Estimates from a network trained on simulations for materials that may not exist (not calculations).

Fe₂CoCu in I4/mmm
functional: ML-r²SCAN
reflectivity at 633 nm: 60.8 %

Nb₃PdAg in I4mm
functional: ML-r²SCAN
reflectivity at 633 nm: 59.0 %

BaIr₂NiGa₄ in R3̄m
functional: ML-r²SCAN
reflectivity at 633 nm: 57.7 %

KRbLiVAs₂ in P3̄m1
functional: ML-r2SCAN+rVV10
reflectivity at 633 nm: 20.9 %

ScIrAl in Pnma
functional: ML-r²SCAN
reflectivity at 633 nm: 53.0 %

CePt₃Al₅ in Pnma
functional: ML-r²SCAN
reflectivity at 633 nm: 58.7 %

Y₂Pd₃Ge₅ in Ibam
functional: ML-r²SCAN
reflectivity at 633 nm: 54.8 %

EuHfBi in P6₃/mmc
functional: ML-r2SCAN+rVV10
reflectivity at 633 nm: 42.7 %

Ca₂Co₃Sb in Cm
functional: ML-r²SCAN
reflectivity at 633 nm: 49.9 %

TiNbPt₂ in Cmmm
functional: ML-r²SCAN
reflectivity at 633 nm: 64.3 %

TaZn₂In₂Bi in F4̄3m
functional: ML-r2SCAN+rVV10
reflectivity at 633 nm: 58.7 %

Ba₃YAl₈ in R3m
functional: ML-r²SCAN
reflectivity at 633 nm: 58.7 %

La₃NGa₂ in P3̄m1
functional: ML-r²SCAN
reflectivity at 633 nm: 53.3 %

Fe₃Cu₂ in P4/mmm
functional: ML-r²SCAN
reflectivity at 633 nm: 60.0 %

Sb₃P in Pmm2
functional: ML-r²SCAN
reflectivity at 633 nm: 68.8 %

Y₂SnIn₆ in P6/mmm
functional: ML-r²SCAN
reflectivity at 633 nm: 72.3 %

Fe₇Pt₂₄ in Pm3̄m
functional: ML-r²SCAN
reflectivity at 633 nm: 69.1 %

ZrPd₅P in P4/mmm
functional: ML-r²SCAN
reflectivity at 633 nm: 56.7 %

Ca2Mn3AlZn4 in P4/nmm
functional: ML-r²SCAN
reflectivity at 633 nm: 62.1 %

CaCuRh in Imma
functional: ML-r²SCAN
reflectivity at 633 nm: 60.9 %

Mg10Co9Ni6P5 in P63/mmc
functional: ML-r²SCAN
reflectivity at 633 nm: 55.7 %

Ba₂Mo₂C₅ in Pmm2
functional: ML-r²SCAN
reflectivity at 633 nm: 38.7 %

Ti₅MnRh₆ in P2/m
functional: ML-r²SCAN
reflectivity at 633 nm: 51.4 %

YRe2SiC in Cmcm
functional: ML-r²SCAN
reflectivity at 633 nm: 52.9 %